Surrogate-model predictions

{"compound": "wurtzite AlN", "space_group": "P63mc", "system": "1NN complex of Mo on the Al sublattice with C occupying one N site", "method": "estimated HSE06", "remark": "shallow levels aren't counted", "-1/-2 charge-state transition energy above the VBM [eV]": 5.43}